Zn10Fe3Ag2Ru (I4/mmm)
functional: ML-DFT-r2SCAN
sunlight absorbed by an opaque piece: 37.3 %

Mn2Co13Cu4Pd (P4/mmm)
functional: ML-DFT-r2SCAN
sunlight absorbed by an opaque piece: 30.8 %

Ga8Zn2Si (Immm)
functional: ML-DFT-r2SCAN
sunlight absorbed by an opaque piece: 14.8 %

HfGaGe (F-43m)
functional: ML-DFT-r2SCAN
sunlight absorbed by an opaque piece: 40.8 %

TiRhNiAu (I-4m2)
functional: ML-DFT-r2SCAN
sunlight absorbed by an opaque piece: 40.0 %

GdCuAg (P-62m)
functional: ML-DFT-r2SCAN
sunlight absorbed by an opaque piece: 38.0 %

Pd2SiTe (P-6m2)
functional: ML-DFT-r2SCAN
sunlight absorbed by an opaque piece: 37.8 %

Sr6Ho3In27Ga4 (C2/m)
functional: ML-DFT-r2SCAN
sunlight absorbed by an opaque piece: 28.5 %

Y3Si3Ge2 (Cmcm)
functional: ML-DFT-r2SCAN
sunlight absorbed by an opaque piece: 40.6 %

BiPt5Ga2 (Immm)
functional: ML-DFT-r2SCAN
sunlight absorbed by an opaque piece: 38.5 %

ScNi4Al (F-43m)
functional: ML-DFT-r2SCAN
sunlight absorbed by an opaque piece: 36.6 %

Ga6Pd5 (R-3c)
functional: ML-DFT-r2SCAN
sunlight absorbed by an opaque piece: 34.4 %

ordered ZrMg0.5Zn2.5 (Amm2)
functional: ML-DFT-r2SCAN
sunlight absorbed by an opaque piece: 43.3 %

Co3Cu4Ru3C2 (Cmmm)
functional: ML-DFT-r2SCAN
sunlight absorbed by an opaque piece: 36.2 %

HfNbGa (I4/mmm)
functional: ML-DFT-r2SCAN
sunlight absorbed by an opaque piece: 42.0 %

CeHg3 (Fm-3m)
functional: ML-DFT-r2SCAN
sunlight absorbed by an opaque piece: 33.0 %

ScGa2 (Imma)
functional: ML-DFT-r2SCAN
sunlight absorbed by an opaque piece: 42.8 %

Ga7Zn3 (C2/m)
functional: ML-DFT-r2SCAN
sunlight absorbed by an opaque piece: 10.5 %

Al2TiRh4As3 (P-4m2)
functional: ML-DFT-r2SCAN
sunlight absorbed by an opaque piece: 50.0 %

Zn2PdS4 (I4/mmm)
functional: ML-DFT-r2SCAN
sunlight absorbed by an opaque piece: 57.9 %

CuIn2SbO6 (R3)
functional: ML-DFT-r2SCAN
sunlight absorbed by an opaque piece: 84.3 %

NiPtAl (P-62m)
functional: ML-DFT-r2SCAN
sunlight absorbed by an opaque piece: 39.8 %

Lu5Os2As7 (Cmmm)
functional: ML-DFT-r2SCAN
sunlight absorbed by an opaque piece: 54.2 %

CaPTe (Immm)
functional: ML-DFT-r2SCAN
sunlight absorbed by an opaque piece: 63.3 %

NdHfSc6IrO2 (P63mc)
functional: ML-DFT-r2SCAN
sunlight absorbed by an opaque piece: 46.7 %

LaRhPdSi2 (I-4m2)
functional: ML-DFT-r2SCAN
sunlight absorbed by an opaque piece: 43.2 %

Ba6La4Zn8In2Ga9 (P-4m2)
functional: ML-DFT-r2SCAN
sunlight absorbed by an opaque piece: 42.0 %

Mg6Ti28Ni2Ir9Au6 (P-4m2)
functional: ML-DFT-r2SCAN
sunlight absorbed by an opaque piece: 41.8 %

La3As2P (Immm)
functional: ML-r2SCAN+rVV10
sunlight absorbed by an opaque piece: 65.2 %

SrY3Ga9CuSi2 (P3m1)
functional: ML-DFT-r2SCAN
sunlight absorbed by an opaque piece: 39.8 %

Sc4Pt2Si3 (C2/m)
functional: ML-DFT-r2SCAN
sunlight absorbed by an opaque piece: 47.6 %

Ti4InGaC2 (P-6m2)
functional: ML-DFT-r2SCAN
sunlight absorbed by an opaque piece: 47.8 %